Estimates, from a fitted model

For each compound: ML-estimated mean atomic volume [Å³]; ML-estimated melting point [K]; ML-estimated highest optical mode frequency [cm⁻¹]
NiSn₄P₂H₈O₄, 14.21 622 2356
Ni₇Hg₄Au, 14.34 1106 255
S₂BiAu, 23.1 1044 301
RbZnCO3F, 13.95 1061 1469
Ti5As2Ir, 16.00 2071 354
Ba₂Gd₂As₂Se₉, 28.2 1245 274
CrRh3, 13.50 1977 239
MgCd₃S₄O₁₂, 14.07 993 1027